According to ML-r²SCAN+rVV10 with HSE06 band edges, the tetragonal ZrH2(101)/orthorhombic Ca2Si(100) contact (remark: this method failed a lab check) has an n-SBH of 0.32 eV.
At the ML-HSE06 with spin–orbit coupling level, Al0.5Ga0.5As/In0.1875Al0.8125P on InP(001) (remark: this method failed a lab check) shows a conduction band lineup (In0.1875Al0.8125P measured from Al0.5Ga0.5As) of -0.30 eV.
At the ML-r²SCAN+rVV10 level, β-CuAlCl4 shows a m_e* of 0.44 mₑ.
According to ML-r²SCAN+rVV10, melt-quenched amorphous Ga7In6As53Se34 (remark: a learned potential made the glass) has an energy of formation of -0.12 eV per atom.